ML estimates for materials that may not exist (not first-principles results)

[ML-r2SCAN] hexagonal NbNiSn (space group #194): mean atomic volume = 16 Å³ per atom
[ML-r²SCAN+rVV10] monoclinic Te16AsH16O3 (space group #12): mean atomic volume = 21 Å³ per atom